# A fitted model's guesses for known or invented materials

Y3ZrAs4 (I-43d) was studied in ML-DFT (r2SCAN), where its interband imaginary permittivity ε″ at 5 eV equals 10.
Sc2MgAs (Pm) was studied in ML-DFT (r2SCAN), where its interband imaginary permittivity ε″ at 5 eV equals 9.
Within ML-DFT (r2SCAN), Ta2WMn2Si3 (Ibam) is found to have an interband imaginary permittivity ε″ at 5 eV of 11.
Within ML-DFT (r2SCAN), Sc6B2ON (Fm-3m) is found to have an interband imaginary permittivity ε″ at 5 eV of 6.6.
Within ML-DFT (r2SCAN), PdGa2Al (Cmcm) is found to have an interband imaginary permittivity ε″ at 5 eV of 6.2.
SrNiRhAu (Pmmm) was studied in ML-DFT (r2SCAN), where its interband imaginary permittivity ε″ at 5 eV equals 5.0.
La2Rh3PdGe4 (P3m1) was studied in ML-DFT (r2SCAN), where its interband imaginary permittivity ε″ at 5 eV equals 8.2.
Within ML-DFT (r2SCAN), La2MgCo4Zn3 (P-4m2) is found to have an interband imaginary permittivity ε″ at 5 eV of 5.4.
Within ML-DFT (r2SCAN), Mg7Rh2Pd2 (Immm) is found to have an interband imaginary permittivity ε″ at 5 eV of 3.9.
Within ML-r2SCAN+rVV10, Au2PdCl5 (Cmcm) is found to have an interband imaginary permittivity ε″ at 5 eV of 2.3.
LaS2Ga2C (I4/mmm) was studied in ML-DFT (r2SCAN), where its interband imaginary permittivity ε″ at 5 eV equals 8.4.
Within ML-DFT (r2SCAN), Ca2Mg2Zn (C2/m) is found to have an interband imaginary permittivity ε″ at 5 eV of 2.7.
Sc3NiGe10 (Pmmm) was studied in ML-DFT (r2SCAN), where its interband imaginary permittivity ε″ at 5 eV equals 10.
VRh3B (Pm-3m) was studied in ML-DFT (r2SCAN), where its interband imaginary permittivity ε″ at 5 eV equals 8.2.
Nd2CoRuSi2 (P-4m2) was studied in ML-DFT (r2SCAN), where its interband imaginary permittivity ε″ at 5 eV equals 9.
Within ML-DFT (r2SCAN), Dy4Sc7P2S5 (Amm2) is found to have an interband imaginary permittivity ε″ at 5 eV of 6.7.
Within ML-DFT (r2SCAN), Y2Pt4AgSb3 (P-4m2) is found to have an interband imaginary permittivity ε″ at 5 eV of 7.6.
Within ML-r2SCAN+rVV10, Ba2AlZn2 (Ibam) is found to have an interband imaginary permittivity ε″ at 5 eV of 3.7.
Within ML-DFT (r2SCAN), CaRhAu2Pb4 (R-3m) is found to have an interband imaginary permittivity ε″ at 5 eV of 5.9.
Mg6PtIn2 (P-62m) was studied in ML-DFT (r2SCAN), where its interband imaginary permittivity ε″ at 5 eV equals 2.3.
Cu2Ni2Ag (R-3m) was studied in ML-r2SCAN+rVV10, where its interband imaginary permittivity ε″ at 5 eV equals 5.4.
Y2Co2Si (Immm) was studied in ML-DFT (r2SCAN), where its interband imaginary permittivity ε″ at 5 eV equals 7.2.
YNi4Zn3 (R-3m) was studied in ML-DFT (r2SCAN), where its interband imaginary permittivity ε″ at 5 eV equals 6.2.
BaSrPt2Zn4 (Amm2) was studied in ML-DFT (r2SCAN), where its interband imaginary permittivity ε″ at 5 eV equals 4.2.